# ML estimates (not first-principles results)

ML-r2SCAN with HSE06 band edges gives S on the C site in Rb₂Mg(CO₃)₂ (P2₁2₁2₁) (remark: further charges may be stable) a transition level above valence band (+1/0) of 1.8 eV.
ML-r2SCAN with HSE06 band edges gives As on the Si site in Ba₄MgSi₂N₆ (Fddd) (remark: further charges may be stable) a transition level above valence band (+1/0) of 2.2 eV.
ML-HSE06 predicts that Cl on the Rb site in Rb₂PdF₆ (Fm-3m) (remark: further charges may be stable) has a transition level above valence band (+1/0) of 1.5 eV.
ML-r2SCAN with HSE06 band edges predicts that interstitial Li in MgS (Fm-3m) (remark: further charges may be stable) has a transition level above valence band (+1/0) of 3.8 eV.
ML-DD-RSH-CAM predicts that a S-on-Ge antisite in BaMnGe₂S₆ (C2/c) (remark: further charges may be stable) has a transition level above valence band (+1/0) of 1.1 eV.
ML-HSE06 predicts that a Te-on-In antisite in CdIn₂Te₄ (I-4) (remark: further charges may be stable) has a transition level above valence band (+1/0) of 0.7 eV.
ML-r2SCAN+rVV10 with HSE06 band edges predicts that H at an interstitial site in V₂O₅ (Cmcm) (remark: further charges may be stable) has a transition level above valence band (+1/0) of 2.8 eV.
ML-r2SCAN with HSE06 band edges predicts that Sb on the Sn site in ZnSnAsP (I2₁2₁2₁) (remark: further charges may be stable) has a transition level above valence band (+1/0) of 1.0 eV.
ML-HSE06 predicts that Cl on O's site in Sr(NO3)2 (Pa-3) (remark: further charges may be stable) has a transition level above valence band (+1/0) of 2.3 eV.
ML-DD-RSH-CAM gives Dy on the Ag site in LiAg₃Se₂ (C2/m) (remark: further charges may be stable; 4f levels left out) a transition level above valence band (+1/0) of 1.0 eV.
ML-HSE06 predicts that La on the O site in cubic perovskite SrGeO₃ (remark: further charges may be stable) has a transition level above valence band (+1/0) of 2.2 eV.
ML-HSE06 predicts that Ge on the Ga site in GaAs (F-43m) (remark: further charges may be stable) has a transition level above valence band (+1/0) of 1.4 eV.
ML-HSE06 gives Al on Be's site in Cd3BeSe4 (P-43m) (remark: further charges may be stable) a transition level above valence band (+1/0) of 2.1 eV.
ML-r2SCAN with HSE06 band edges predicts that F on O's site in TlVO(SO4)2 (P212121) (remark: further charges may be stable) has a transition level above valence band (+1/0) of 1.7 eV.
ML-DD-RSH-CAM gives Ge on the P site in Cd₇P₁₀ (Fdd2) (remark: further charges may be stable) a transition level above valence band (+1/0) of 0.3 eV.
ML-r2SCAN with HSE06 band edges gives H at an interstitial site in PbLi₂S₂ (P-3m1) (remark: further charges may be stable) a transition level above valence band (+1/0) of 1.6 eV.
ML-DD-RSH-CAM predicts that Mg on Na's site in K2Na4Be2O5 (P42/mnm) (remark: further charges may be stable) has a transition level above valence band (+1/0) of 6.3 eV.
ML-HSE06 gives Hf on the Zr site in polar orthorhombic ZrO₂ (remark: further charges may be stable) a transition level above valence band (+1/0) of 0.6 eV.
ML-HSE06 gives Al on the Bi site in Bi₂Te₃ (R-3c) (remark: further charges may be stable) a transition level above valence band (+1/0) of 0.0 eV.
ML-HSE06 gives O on the As site in AgIn₂AsS₂ (I-4m2) (remark: further charges may be stable) a transition level above valence band (+1/0) of 0.8 eV.
ML-HSE06 predicts that the P self-interstitial in chalcopyrite MgSnP₂ (remark: further charges may be stable) has a transition level above valence band (+1/0) of 1.0 eV.
ML-HSE06 gives a La monovacancy in LuLaO₃ (C2/c) (remark: further charges may be stable) a transition level above valence band (+1/0) of 0.9 eV.
ML-r2SCAN+rVV10 with HSE06 band edges gives H at an interstitial site in BaAg₂GeSe₄ (I222) (remark: further charges may be stable) a transition level above valence band (+1/0) of 0.1 eV.
ML-HSE06 gives a Cd-on-Ag antisite in AgCdAlTe₃ (Cm) (remark: further charges may be stable) a transition level above valence band (+1/0) of 1.3 eV.